Estimates from a network trained on simulations for materials that may not exist.

A (1 0 0) slab of monoclinic K3LaAs2O8 (P21) (from the bulk band edges) was studied in ML-HSE, where its ionization energy equals 6.17 eV. Within ML-r2SCAN+U, a (21-31) slab of rhombohedral NiMgF6 (R-3) (from the bulk band edges) is found to have an ionization energy of 10.70 eV. Within ML-r²SCAN, a (0 1 0) slab of orthorhombic SrAl4O7 (strontium dialuminate) (Pmn21) (from the bulk band edges) is found to have an ionization energy of 7.26 eV. A (1 0 0) slab of monoclinic Li2Si7As6 (C2/m) (from the bulk band edges) was studied in ML-r2SCAN+rVV10, where its ionization energy equals 4.43 eV. The (010) surface of RaCr2FeP4O15 (Cc) (from the bulk band edges) was studied in ML-r2SCAN+U, where its ionization energy equals 6.09 eV. A (10-11) slab of rhombohedral Ge2Si3As (R-3m) (from the bulk band edges) was studied in ML-HSE, where its ionization energy equals 4.91 eV. Within ML-HSE, a (11-20) slab of rhombohedral FeInZn3O6 (R3m) (from the bulk band edges) is found to have an ionization energy of 6.46 eV. Within ML-r2SCAN+rVV10, a (01-12) slab of trigonal GeBi3AsSe8 (P-3) (from the bulk band edges) is found to have an ionization energy of 5.36 eV. Within ML-HSE, a (1 0 3) slab of orthorhombic CoPbLiO4 (Imma) (from the bulk band edges) is found to have an ionization energy of 7.02 eV. The (110) surface of CoF2 (Fm-3m) (from the bulk band edges) was studied in ML-HSE, where its ionization energy equals 7.55 eV. Within ML-HSE, the (112) surface of GdSbO4 (C2/c) (from the bulk band edges) is found to have an ionization energy of 8.33 eV. A (1 0 0) slab of tetragonal BaBMgRuO6 (I-4) (from the bulk band edges) was studied in ML-r²SCAN, where its ionization energy equals 5.98 eV.